Learned estimates of DFT results for materials that may not exist (not first-principles results).

- monolayer GaTe on TiS2: ML-r2SCAN+rVV10 work of separation without relaxation 0.2 J m-2
- BaClF$_5$ (No. 15), point defect Pd$_{F}$, in the growth that favours it most: ML-r2SCAN with HSE06 band edges (remark: further charges may be stable) formation energy ΔE$_f$ with the Fermi level at the center of the bandgap 3.4 eV
- In0.1875Ga0.8125As/GaAs0.375Sb0.625 on GaSb(110): ML-HSE06 with spin–orbit coupling (remark: this method failed a lab check) barrier height for holes going from the first layer to the second layer -0.2 eV
- BSe (No. 160): ML-r2SCAN+rVV10 estimated band gap E$_g$ 2.1 eV